According to ML-r²SCAN, Yb2W4O11 (P1) has a Ranganathan–Ostoja-Starzewski anisotropy index of 0.66. At the ML-r²SCAN level, Hf₃NbIr₄ (Amm2) shows a Ranganathan–Ostoja-Starzewski anisotropy index of 0.86. At the ML-r²SCAN level, Ba₆Co₂AgAl (R3) shows a Ranganathan–Ostoja-Starzewski anisotropy index of 0.58. At the ML-r²SCAN level, Ta₉Ti₃N₂ (P-3m1) shows a Ranganathan–Ostoja-Starzewski anisotropy index of 0.147. According to ML-r²SCAN, Os₄HgSb₁₂ (R-3) has a Ranganathan–Ostoja-Starzewski anisotropy index of 0.46. At the ML-r²SCAN level, Sr10Be2In6Ni3 (Imm2) shows a Ranganathan–Ostoja-Starzewski anisotropy index of 0.51. According to ML-r²SCAN, MnV₂Te₄ (C2/m) has a Ranganathan–Ostoja-Starzewski anisotropy index of 0.34. At the ML-r2SCAN+rVV10 level, CdV₂F₁₂ (C2) shows a Ranganathan–Ostoja-Starzewski anisotropy index of 1.43. At the ML-r²SCAN level, Mg₆CaSi (Pmm2) shows a Ranganathan–Ostoja-Starzewski anisotropy index of 0.90. At the ML-r²SCAN level, Ho₃Ge₂Sb₄Pt₁₂ (P4₂/mnm) shows a Ranganathan–Ostoja-Starzewski anisotropy index of 0.37. According to ML-r²SCAN, Sr₉Eu₃Cu₄ (P4/mmm) has a Ranganathan–Ostoja-Starzewski anisotropy index of 0.219. According to ML-r²SCAN, SbON (P2₁/c) has a Ranganathan–Ostoja-Starzewski anisotropy index of 4.1. According to ML-r²SCAN, Ti₁₆OsC₈As₇ (P-6m2) has a Ranganathan–Ostoja-Starzewski anisotropy index of 0.44. At the ML-r2SCAN+rVV10 level, PtSb (Cmcm) shows a Ranganathan–Ostoja-Starzewski anisotropy index of 2.07. According to ML-r²SCAN, YCuPd (C2/m) has a Ranganathan–Ostoja-Starzewski anisotropy index of 1.39. At the ML-r²SCAN level, Al2ZnCrPd12 (F-43m) shows a Ranganathan–Ostoja-Starzewski anisotropy index of 2.01. According to ML-r²SCAN, K₂MoAs₂O₉ (P2₁/c) has a Ranganathan–Ostoja-Starzewski anisotropy index of 1.05. At the ML-r2SCAN+rVV10 level, C₅H₅AgO₄ (P2₁) shows a Ranganathan–Ostoja-Starzewski anisotropy index of 3.3. According to ML-r²SCAN, LaBeB₅ (P4mm) has a Ranganathan–Ostoja-Starzewski anisotropy index of 0.267. At the ML-r2SCAN+rVV10 level, Sc4Sn3Bi6As2 (P63/mcm) shows a Ranganathan–Ostoja-Starzewski anisotropy index of 0.54. At the ML-r²SCAN level, Nb3AgN (P6/mmm) shows a Ranganathan–Ostoja-Starzewski anisotropy index of 0.87. At the ML-r²SCAN level, Ba₂CoZrO₆ (Fm-3m) shows a Ranganathan–Ostoja-Starzewski anisotropy index of 0.072. At the ML-r²SCAN level, YGa₃N₄ (Pmn2₁) shows a Ranganathan–Ostoja-Starzewski anisotropy index of 0.34. According to ML-r²SCAN, Hf₂Pd₉Zn (P4/mmm) has a Ranganathan–Ostoja-Starzewski anisotropy index of 0.87. At the ML-r²SCAN level, Hf4ON3 (Pm-3m) shows a Ranganathan–Ostoja-Starzewski anisotropy index of 1.02. According to ML-r²SCAN, MgSi₅ (P31m) has a Ranganathan–Ostoja-Starzewski anisotropy index of 0.37. At the ML-r²SCAN level, ThO₂ (thorium(IV) oxide) (Pca2₁) shows a Ranganathan–Ostoja-Starzewski anisotropy index of 0.220. At the ML-r²SCAN level, Nb₂Y₃Pt₂ (P-6m2) shows a Ranganathan–Ostoja-Starzewski anisotropy index of 0.272. According to ML-r²SCAN, Nd₂NiGe₂ (C2/m) has a Ranganathan–Ostoja-Starzewski anisotropy index of 0.256. According to ML-r²SCAN, Ba₂Sr₃InMn₅ (P-6m2) has a Ranganathan–Ostoja-Starzewski anisotropy index of 0.241. According to ML-r²SCAN, NiPt3B2 (C2/m) has a Ranganathan–Ostoja-Starzewski anisotropy index of 2.12. According to ML-r²SCAN, CdFeNiGa (F-43m) has a Ranganathan–Ostoja-Starzewski anisotropy index of 2.75.